Machine-learning estimates, not calculations

α-quartz silica, pair made of Si-site Be and the K interstitial (Be$_{\mathrm{Si}}$–K$_{\mathrm{i}}$)
functional: ML-predicted HSE06
pair binding energy (isolated defects minus complex) for (Be$_{\mathrm{Si}}$–K$_{\mathrm{i}}$)$^{0}$ from Be$_{\mathrm{Si}}^{-}$ + K$_{\mathrm{i}}^{+}$: 1.9 eV